ML-r2SCAN+rVV10 gives amorphous Si49Ni25Co26 oxide (remark: a learned potential made the glass) a ρ of 3.42 g/cm³.
ML-r2SCAN+rVV10 gives a-Si29.8Zn5.3O64.9 (remark: a learned potential made the glass) a ρ of 2.50 g/cm³.
ML-r2SCAN+rVV10 gives a-YSbTeS (atomic ratio Y:Sb:Te:S = 30:31:26:13) (remark: a learned potential made the glass) a ρ of 5.51 g/cm³.
ML-r2SCAN+rVV10 predicts that amorphous Zn34Zr31Se35 (remark: a learned potential made the glass) has a ρ of 6.05 g/cm³.